| crystal | method | remark | work of separation [J/m²] |
|---|---|---|---|
| cubic ThSe(100) with a tetragonal MnPt(001) overlayer | ML-r2SCAN+rVV10 | this method failed a lab check | 2.72 |
| tetragonal La2O2Te(101) with a cubic YH2(111) overlayer | ML-r2SCAN+rVV10 | this method failed a lab check | 0.60 |
| Fm-3m YN(100) on R-3m RbYS2(10-14), fit 2 | ML-r2SCAN+rVV10 | this method failed a lab check | 0.70 |
| tetragonal AgGaS2(110) with a monoclinic Ba2TiO4(10-1) overlayer | ML-r2SCAN+rVV10 | this method failed a lab check | 1.12 |
| orthorhombic BaAg2(011) with an orthorhombic PdGe(101) overlayer | ML-r2SCAN+rVV10 | this method failed a lab check | 1.69 |
| rhombohedral SnSb2Te4(0001) with a cubic AgCl(100) overlayer, coincidence cell 2 | ML-r2SCAN+rVV10 | this method failed a lab check | 0.45 |
| trigonal Ge2Sb2Te5(0001) with a cubic Rb2Te(111) overlayer | ML-r2SCAN+rVV10 | this method failed a lab check | 0.24 |
| hexagonal MoTe2(0001) with a trigonal MgBe2N2(10-11) overlayer | ML-r2SCAN+rVV10 | this method failed a lab check | 0.41 |
| cubic Rh(110) with a monoclinic Al2Ge2O7(11-1) overlayer | ML-r2SCAN+rVV10 | this method failed a lab check | 1.58 |
| Imma BaAg2(011) on F-43m ZnS(111)A, fit 3 | ML-r2SCAN+rVV10 | this method failed a lab check | 1.14 |
| rhombohedral BaSnF6(01-12) with a cubic BaO(100) overlayer | ML-r2SCAN+rVV10 | this method failed a lab check | 0.47 |
| Cmcm ZrSi(001) on F-43m AlAs(110) | ML-r2SCAN+rVV10 | this method failed a lab check | 1.41 |
| rhombohedral CaSnO3(10-14) with a cubic NaBr(110) overlayer | ML-r2SCAN+rVV10 | this method failed a lab check | 0.68 |
| orthorhombic AlInN2(010) [wurtzite (10-10)] with an orthorhombic HfGe2(010) overlayer | ML-r2SCAN+rVV10 | this method failed a lab check | 2.49 |
| rhombohedral AgInO2(11-20) with a hexagonal Ti3AlC2(0001) overlayer | ML-r2SCAN+rVV10 | this method failed a lab check | 4.81 |
| cubic Li2O(111) with a tetragonal TaMoN(001) overlayer | ML-r2SCAN+rVV10 | this method failed a lab check | 0.78 |
| tetragonal Ag2BaGeS4(100) with an orthorhombic MgTe2O5(010) overlayer | ML-r2SCAN+rVV10 | this method failed a lab check | 0.53 |
| cubic Cu(111) with a tetragonal HgI2(001) overlayer, coincidence cell 2 | ML-r2SCAN+rVV10 | this method failed a lab check | 0.87 |
| rhombohedral Zn2SiO4(12-3-1) with an orthorhombic WP2(010) overlayer, coincidence cell 3 | ML-r2SCAN+rVV10 | this method failed a lab check | 1.06 |
| cubic ThO2(111) with a cubic ScPtSb(110) overlayer | ML-r2SCAN+rVV10 | this method failed a lab check | 1.04 |
| tetragonal AgAuF4(100) with a cubic Co2MnSn(110) overlayer | ML-r2SCAN+rVV10 | this method failed a lab check | 2.14 |
| tetragonal AgInS2(110) with a cubic Bi4Si3O12(110) overlayer | ML-r2SCAN+rVV10 | this method failed a lab check | 0.68 |
| monoclinic VS4(11-1) with a TiSi2(111) [Fddd] overlayer | ML-r2SCAN+rVV10 | this method failed a lab check | 0.78 |
| tetragonal Ba3SiO5(001) with a hexagonal YSi2(10-10) overlayer | ML-r2SCAN+rVV10 | this method failed a lab check | 1.12 |